| formula | symmetry | case | functional | remark | result |
|---|---|---|---|---|---|
| Be3Y3SbSi2O14 | P321 | Y and Si on each other's sites, charge: 0 | ML-r²SCAN | - | swap energy ΔE_swap for two nearby atoms 4.4 eV |
| K (110) deposited on SrHfO3 (001) | - | - | ML-r2SCAN+rVV10 with HSE06 band edges | - | n-type barrier height 1.0 eV |
| amorphous (SiO2)0.918(ZrO2)0.061(B2O3)0.02 | - | - | ML-r²SCAN | a learned potential made the glass | static relative permittivity 4.1 |
| Pt2IrAl3Hf3 | C2/m | - | ML-r²SCAN | - | predicted VBM–CBM gap 0.0 eV |
| LaGa0.75Sc0.25O3/LaScO3 heterojunction grown on Sr0.5Ca0.5ZrO3(001) | - | - | an ML model of a dielectric-dependent hybrid + SOC | this method failed a lab check | band offset VBM(LaGa0.75Sc0.25O3) − VBM(LaScO3) 0.0 eV |
| HgNaRb2F6 | P2_12_12_1 | v_Hg | ML-DD-RSH-CAM | further charges may be stable | E(0/-) - E_VBM 3.0 eV |
| Ti3Ge3H6I2N2O4 | P1 | - | ML-r2SCAN+rVV10 | - | hole effective mass 1.2 mₑ |
| Ba0.5Sr0.5HfO3/LaYO3 heterojunction grown on BaSnO3(001) | - | - | an ML model of a dielectric-dependent hybrid + SOC | this method failed a lab check | band offset VBM(Ba0.5Sr0.5HfO3) − VBM(LaYO3) -0.4 eV |
| Mg3Ca2H2Ge2O8 | P2_1/c | - | ML-HSE06 | - | predicted VBM–CBM gap 5.5 eV |
| Ca6Be5Si14Ni6 | P4/mmm | - | ML-r²SCAN | - | plasma frequency ωp 3.6 eV |
| BaMg3GaGe2 | P21/m | (101) surface | ML-r²SCAN | - | work function φ 2.8 eV |
| β-Ga2O3/β-AlGaO3 heterojunction grown on β-In2O3(001) | - | - | an ML model of a dielectric-dependent hybrid + SOC | this method failed a lab check | band offset CBM(β-AlGaO3) − CBM(β-Ga2O3) 0.8 eV |
| NiAl(110) on BeO(11−20) (wurtzite structure) | - | - | ML-r2SCAN+rVV10 with HSE06 band edges | - | n-type barrier height 5.0 eV |
| amorphous (SiO2)0.72(SrO)0.24(TiO2)0.04 | - | - | ML-r²SCAN | a learned potential made the glass | form. energy -3.0 eV atom⁻¹ |
| SnZnSbAs | Cc | - | ML-r²SCAN | - | bulk modulus B 54 GPa |
| Ti3Ga on AlN(000-1) | - | - | ML-r2SCAN with HSE06 band edges | this method failed a lab check | n-type barrier height 0.6 eV |